Compound	Symmetry	Method	Result
monoclinic AuBr6Cr4I5	#15	ML-r2SCAN+rVV10	density of states effective mass of holes 3.26 m0
Hf2Mg5Pb5N8F4	C2/c	ML-r²SCAN	stiffness coefficient c44 31.2 GPa